LaSc5As6 (C2/m) was studied in ML-r²SCAN, where its imaginary part of the dielectric function at 633 nm equals 13.3. Within ML-r²SCAN, AcAlWO<sub>6</sub> (P312) is found to have a m* of holes parallel to the (001) plane of 2.30 mₑ.